Ba3Zn2In2Cu2O9 in Immm, at 300 K by ML-r²SCAN → isotopically pure lattice thermal conductivity 2.18 W/(m K)
Rh3As8 in R-3 by ML-r2SCAN+rVV10 → heat of formation -0.44 eV atom⁻¹
Ge(001) contacted by Zr3Si2 by ML-r²SCAN → interfacial energy per unit area (γ_int) 0.43 J m-2
H20C32SO11 in P31m by ML-r2SCAN+rVV10 → conduction-band effective mass 6.6 m0
La2O3 in Ia-3, Zn_La defect by ML-HSE (remark: further charges may be stable) → (+1/0) defect level above the top of the valence band 0.99 eV
BeInAsTe in R3m, As_Te defect by ML-DD-RSH-CAM (remark: further charges may be stable) → (0/-1) defect level above the top of the valence band 0.06 eV
amorphous (Ta2O5)0.416(TiO2)0.365(GeO2)0.175(Nb2O5)0.044 by ML-r²SCAN (remark: a learned potential made the glass) → static dielectric constant ε0 18.8
Zr4SiC3 in P6_3/mmc, (10-16)-oriented surface by ML-r²SCAN → surface energy 2.27 J m-2
CaZnIn4S8 in R3m by ML-r²SCAN (remark: without LO-TO splitting) → top zone-centre optical mode 366 cm^-1
CaPbMgWO6 in P2_1 by ML-r2SCAN+rVV10 → conduction-band effective mass 2.35 m0
Ba3Ca3Zr4S14 in P222 by ML-r2SCAN and r2SCAN+rVV10 → high-frequency dielectric constant 6.62
amorphous Al0.55Mg0.45O0.776N0.333 by ML-r2SCAN+rVV10 (remark: a learned potential made the glass) → Young modulus 152 GPa
CaZnRh4O8 in P2_1/m by ML-HSE → estimated band gap Eg 2.73 eV
NaMnCoGe in Pmma, (101)-oriented surface by ML-r2SCAN+rVV10 → surface energy 0.90 J m-2
MgV2CuS2O4 in P21 by ML-r2SCAN+U → conduction-band effective mass 4.4 m0
Mg2PdPt in I4/mmm by ML-r²SCAN → bulk modulus B 121 GPa
Zr2SiO6 in I41/a, (101) surface by ML-r²SCAN → surface energy 1.48 J m-2
Ba2Sr3Bi3 in P63/mcm, (21-31) surface by ML-r²SCAN → E_ads of CO (r2SCAN) -1.14 eV
crystalline Hf3WN4 on amorphous HfSiO4 with 2 O/nm² between them by ML-r²SCAN (remark: a learned potential made the glass) → work of separation with slabs frozen at the interface geometry 3.17 J m-2
orthorhombic SrNbO3(010)/cubic TiPtGe(100) stack by ML-r2SCAN+rVV10 with HSE06 band edges (remark: this method failed a lab check) → φBn 0.89 eV
NdHfTiIrAu in Cm, (110)-oriented surface by ML-r²SCAN → workfunction 3.18 eV
Rb5Co2CuAg2Br12Cl3 in P1 by ML-r2SCAN+U+rVV10 → hole effective mass 1.36 m0
YMg4Cu2 in P42/mnm, (110) surface by ML-r2SCAN+D4 → workfunction 3.56 eV
CaMn2O3 in Pnma by ML-r2SCAN and r2SCAN+rVV10 → high-frequency dielectric constant 4.42